Wherever a method is named below, the value is a machine-learned estimate of what it would give, not a calculation or measurement. Some random noise has been added.

Using ML-DFT-HSE06, we find that the total binding energy (fully separated minus clustered, neutral charge states throughout) for a vacancy whose nearest neighbours include one Al and two S in diamond cubic elemental silicon (No. 227) is about 6.9 eV.
In the ML-r²SCAN+rVV10 description of the Mg(0001)/LiF(110) interface with N impurities at 3.8e14 cm⁻² (remark: this method failed a lab check: a work of adhesion's change between two substrates), the relaxed separation work (lower of the values for leaving the impurity on the film or on the substrate) is 0.9 J/m².
Using ML-DFT-HSE06, we find that the pair binding energy (neutral defects, energy released on pairing) for the Ca–Re complex (Ca$_{\mathrm{Sr}}$–Re$_{\mathrm{Sr}}$) in antiferrodistortive SrTiO$_{3}$ is 0.6 eV.
For the interfacial work of separation (both surfaces relaxed, impurity retained by the one that binds it more strongly) for the Sn(100)/TaSi2(10-11) interface with Cr at a dose of 8.1e14 cm^-2 (remark: not checked against measurements), the ML-DFT-r2SCAN value is about 2.1 J/m².
System: a defect pair of a C substitutional on N and interstitial Na in 2H-aluminium nitride; functional: ML-DFT-HSE06; binding energy (positive if they attract) (between neutral defects): about 4.4 eV.
Density functional theory with ML-DFT-HSE06 puts the association energy (neutral pair from neutral constituents, positive means attraction) for an O interstitial defect adjacent to B on the Ge site in zinc-blende SiGe (F-43m, no. 216, ordered alloy) at 0.6 eV.
Turning to Pd2Ge on SiGe(001) with the Sb_Si substitutional defect at the interface (remark: an idealized interface), the ML-DFT-r2SCAN dopant segregation energy amounts to -1.0 eV.
Density functional theory with ML-DFT-HSE06 puts the pairing energy for neutral defects (positive if bound) for a nearest-neighbor Re_Al–Nb_i pair in theta-Al2O3 at 4.06 eV.
Based on ML-DFT-HSE06, the E_bind for neutral defects (positive if bound) for nitrogen replacing germanium next to fluorine replacing silicon (N_Ge–F_Si) in zinc-blende SiGe (F-43m, an ordered alloy) is estimated at 2.5 eV.
At the ML-DFT-r2SCAN level, the work of separation (relaxed, with the impurity staying on whichever surface gives the lower energy) for Ir(111) on Sr2TiO4(001) with N at 0.21 monolayer coverage where the two meet (remark: not checked against measurements) is 0.55 J/m².
